Estimates only: a machine-learned model predicted what each named method would give, and no value below is a calculation or measurement. Some random noise has been added.

For an oxygen–scandium defect pair (O_Ge–Sc_i) in zinc-blende SiGe (F-43m, cubic, an ordered alloy), ML-HSE gives the complex binding energy (neutral defects, positive if bound) as 2.5 eV.
The entry for the zinc–tin complex (Zn$_{\mathrm{Si}}$–Sn$_{\mathrm{Si}}$) in Si records the ML-HSE binding energy (positive if they attract) (between neutral defects) as 0.5 eV.
Here the E_bind (neutral pair from neutral constituents, positive = bound) for a substitutional platinum impurity at the germanium site complexed with a substitutional tungsten impurity at the germanium site (PtGe–WGe) in zinc-blende Si₀.₅Ge₀.₅ (F-43m, chemically ordered alloy) is given by ML-HSE as 0.81 eV.
Q: What is the ML-HSE binding energy E_b (neutral pair from neutral constituents, isolated defects minus complex) for the Ru–As complex (Ru_{Si}–As_{Si}) in silicon (Si)? A: 1.51 eV.
At the ML-HSE level, the trap binding energy (last interstitial only, all species neutral, positive if trapped) for the defect in diamond-cubic Ge (Fd-3m, #227) made by adding one vanadium atom in an interstitial position to a complex of one vacancy and three P on adjoining lattice sites is 4.0 eV.
At the ML-HSE level, the trapping energy (energy released when the neutral cluster binds one more neutral interstitial) for a single niobium interstitial bound to a complex of one vacancy and four N on adjoining lattice sites in diamond-cubic Ge (Fd-3m) is about 3.5 eV.
Estimated binding energy (positive if they attract) (between neutral defects) for a defect pair of Ru at a substitutional site and Cl at a substitutional site (Ru_{Si}–Cl_{Si}) in silicon (Si) (ML-HSE): 1.96 eV.
For the binding energy (neutral pair from neutral constituents, positive = bound) for Hf incorporated on the Si sublattice adjacent to In incorporated on the Si sublattice in zinc-blende Si0.5Ge0.5 (ordered arrangement of the alloy atoms), the ML-HSE value is 0.59 eV.
The ML-HSE prediction for the binding energy (neutral pair from neutral constituents, energy cost of separating the pair) of a pair made of substitutional boron and substitutional vanadium in diamond cubic elemental silicon (#227) is 1.6 eV.
The value we adopt for the ML-HSE binding energy of the complex (positive if bound) for neutral defects of Ta on Ge's site next to Y on Si's site in zinc-blende SiGe (F-43m, an ordered alloy) is 3.5 eV.
Applied to vanadium at a substitutional site next to a lattice vacancy in diamond-cubic Ge (Fd-3m), ML-HSE gives the E_bind (neutral defects, energy released on pairing) as about 1.9 eV.
System: a vacancy decorated with one P and two S on adjacent substitutional sites in Si; functional: ML-HSE; total binding energy (energy released on assembling the neutral cluster from isolated neutral defects): about 7.1 eV.
ML-HSE | interstitial tantalum held at the vacancy-dopant cluster PV in Si (elemental silicon) | sequential binding energy (energy with which the preformed neutral cluster holds one further neutral interstitial) | 3.3 eV
This section concerns Ba on Si's site next to Nb on Si's site in diamond cubic Si (Fd-3m), whose binding energy (positive if they attract) (between neutral defects) in ML-HSE is 3.0 eV.
Note on the BiV complex in Ge with the Cr_i defect attached: trapping energy (energy released when the neutral cluster binds one more neutral interstitial) with ML-HSE is about 2.44 eV.
Note on F on Ge's site next to interstitial Pd in zinc-blende SiGe (F-43m, an ordered alloy): E_bind (> 0 is attractive) for neutral defects with ML-HSE is about 2.7 eV.
